{"formula": "tetragonal Ni9InAl2", "sg": "P4/mmm", "xc": "ML-r2SCAN", "second-order elastic constant C13 [GPa]": 161}
{"formula": "monoclinic MnAg4Cs", "sg": "C2/m", "xc": "ML-r2SCAN", "second-order elastic constant C13 [GPa]": 21}
{"formula": "orthorhombic LiF2", "sg": "Pbca", "xc": "ML-r2SCAN", "second-order elastic constant C13 [GPa]": 32}
{"formula": "orthorhombic La3CoIn3", "sg": "Imm2", "xc": "ML-r2SCAN", "second-order elastic constant C13 [GPa]": 33}
{"formula": "orthorhombic Y2NiGe2Si3", "sg": "Amm2", "xc": "ML-r2SCAN", "second-order elastic constant C13 [GPa]": 63}
{"formula": "La4PtScSe2", "sg": "P2/m", "xc": "ML-r²SCAN+rVV10", "second-order elastic constant C13 [GPa]": 48}
{"formula": "tetragonal Na4PuO5", "sg": "I4/m", "xc": "ML-r²SCAN+U", "second-order elastic constant C13 [GPa]": 38}
{"formula": "monoclinic Y3Ta6Sn2Ge10", "sg": "P2/m", "xc": "ML-r2SCAN", "second-order elastic constant C13 [GPa]": 68}